Machine-learning estimates, not calculations

hexagonal BaAg₅(10-10)/hexagonal nickel antimonide (0001) junction by ML-estimated r²SCAN+rVV10 => work of separation W_sep 2.2 J/m²
lanthanum gallate (120)/Al₃Sc(111) interface by ML-estimated r²SCAN+rVV10 (remark: this method failed a lab check: a work of adhesion's change between two substrates) => work of separation W_sep 1.6 J/m²
hexagonal cadmium(10-10)/C49 hafnium digermanide (010) junction by ML-estimated r²SCAN+rVV10 => work of separation W_sep 1.8 J/m²
cubic Nb₃Pt(111)/orthorhombic AlGaN₂(100) [wurtzite (11-20)] junction by ML-estimated r²SCAN+rVV10 (remark: this method failed a lab check: work of separation) => work of separation W_sep 3.3 J/m²
α-Ga(111)/CuAu-type NbIr(100) junction by ML-estimated r²SCAN+rVV10 => work of separation W_sep 4 J/m²
Fm-3m Co2FeAl(100) on Pm-3m CoGa(111) by ML-estimated r²SCAN+rVV10 => work of separation W_sep 3.9 J/m²
hexagonal AuSn(10-10)/tetragonal lanthanum copper oxyselenide (100) junction by ML-estimated r²SCAN+rVV10 (remark: this method failed a lab check: work of separation) => work of separation W_sep 0.8 J/m²
Chevrel-phase Mo₃Te₄(10-11)/hexagonal strontium(10-10) junction by ML-estimated r²SCAN+rVV10 => work of separation W_sep 1.8 J/m²
rhombohedral perovskite cesium germanium iodide (11-20)/tetragonal cadmium tin arsenide (110) junction by ML-estimated r²SCAN+rVV10 => work of separation W_sep 0.3 J/m²
cubic YPt₃(100)/orthorhombic cesium lead bromide (010) junction by ML-estimated r²SCAN+rVV10 (remark: this method failed a lab check: work of separation) => work of separation W_sep 1.4 J/m²
hexagonal ruthenium(0001)/L21 Co₂MnSn(100) junction by ML-estimated r²SCAN+rVV10 => work of separation W_sep 4.7 J/m²
hexagonal NbAu₂(10-11)/cubic magnesium stannide (110) junction by ML-estimated r²SCAN+rVV10 (remark: this method failed a lab check: work of separation) => work of separation W_sep 2.1 J/m²
pyrite-type palladium diarsenide (110)/α-Al(110) junction by ML-estimated r²SCAN+rVV10 => work of separation W_sep 1.9 J/m²
tetragonal titanium trialuminide (112)/tetragonal Ti₅Te₄(100) junction by ML-estimated r²SCAN+rVV10 => work of separation W_sep 1 J/m²
Pm-3m LaZn(111) on P4/mmm FePt(001) by ML-estimated r²SCAN+rVV10 => work of separation W_sep 3.3 J/m²
Pm-3m LuPd(110) on P43212 ZnP2(001) by ML-estimated r²SCAN+rVV10 (remark: this method failed a lab check: work of separation) => work of separation W_sep 1.8 J/m²